Predictions of a model fitted to DFT (not first-principles results)

[ML-r2SCAN with hybrid band edges] SiGe/a-Sr2Ta2O7 interface (remark: a learned potential made the glass; this method failed a lab check): ΔEc (Sr2Ta2O7 relative to SiGe) = 1.77 eV
[ML-DFT (r2SCAN)] VCu4 (space group I4/m), Cu–V antisite pair, charge: 0: defect formation energy E_form of a closely spaced antisite pair = 0.40 eV
[ML-DFT (r2SCAN)] YRh5 deposited on 4H-SiC(000-1): areal energy density of the interface = -0.50 J m⁻²
[ML-DFT (r2SCAN)] TaSn2Ir4 (space group C2/m): Drude plasma frequency = 3.57 eV
[ML-hybrid DFT (HSE06)] Ti6O2N3 (space group C2/m): estimated band gap = 0.00 eV
[ML-HSE06 with spin–orbit coupling] GaAs/GaAs0.1875P0.1875Sb0.625 heterostructure, pseudomorphic on Ge(110) (remark: this method failed a lab check): ΔEv (GaAs relative to GaAs0.1875P0.1875Sb0.625) = -0.74 eV
[ML-DFT-PBEsol] Ca5CuSn3 (space group P-1), (001) surface: surface energy per unit area = 0.66 J m⁻²
[ML-r2SCAN+rVV10] YSc3Tc4 (space group C2): incompressibility = 128 GPa
[ML-r2SCAN+rVV10] W18In10.3Mg1.2O70.5 glass (remark: a learned potential made the glass): mass per unit volume = 6.09 g/cm3
[ML-r2SCAN+rVV10] BaSiS3 (space group Pnma), (001) surface plane: VBM depth below vacuum = 5.44 eV
[ML-r2SCAN+U] Pb4FeMoO8 (space group C2/m) (remark: without LO-TO splitting): highest phonon wavenumber at q = 0 (without LO–TO splitting) = 766 cm⁻¹
[ML-r2SCAN and r2SCAN+rVV10] NaLi15O8 (space group R3m): εs = 8.8
[an ML model of the study of adsorption in HSE06 (starting from r2SCAN's structures)] diyttrium tritelluride (space group Fddd), (100) surface plane: CO adsorption energy (HSE06) = -0.55 eV
[ML-r2SCAN with HSE06 band edges] Au2Bi deposited on AlGaAs2(001) (remark: this method failed a lab check): Ec − EF at the interface = 1.09 eV
[ML-r2SCAN+rVV10 with HSE06 band edges] Pnma GeSe(001) on Cmc21 Bi2SiO5(100), fit 4: ΔEv (GeSe relative to Bi2SiO5) = 2.69 eV
[ML-r2SCAN+rVV10] ZnSCl2 (space group C2): incompressibility = 15.2 GPa
[ML-DFT (r2SCAN)] MgHfMn2 (space group P4/mmm), (001) surface plane: work function Φ = 3.33 eV
[ML-r2SCAN+rVV10] R-3 MgPSe3(0001) covered by Fm-3m KCl(110) (remark: this method failed a lab check): work of separation (WoS) = 0.19 J m⁻²
[an ML model of the study of a defect (r2SCAN, against HSE06's band edges)] copper selenophosphate (space group Pmn21), interstitial hydrogen atom (remark: further charges may be stable): defect formation energy E_f (EF at midgap, most favorable chemical potentials) = 1.68 eV
[an ML model of a learned potential] gallium-germanium-antimony-selenium-sulfur glass (9 at.% Ga, 4 at.% Ge, 22 at.% Sb, 24 at.% Se and 41 at.% S): density (d) = 4.16 g/cm3
[ML-DFT (r2SCAN)] Ta3Al2Sn2Hg6Au8 (space group Cmm2): Drude plasma frequency = 3.47 eV
[ML-DFT (r2SCAN)] film of V3Ta on a-ZrO2 (remark: a learned potential made the glass; this method failed a lab check): effective work function = 3.91 eV
[ML-DFT (r2SCAN)] GaV3O9 (space group C2/c), (001) surface plane, from the bulk band edges: VBM depth below vacuum = 8.33 eV
[ML-hybrid DFT (HSE06)] K2TeSe2 (space group Immm), (105) surface, from the bulk band edges: VBM depth below vacuum = 4.58 eV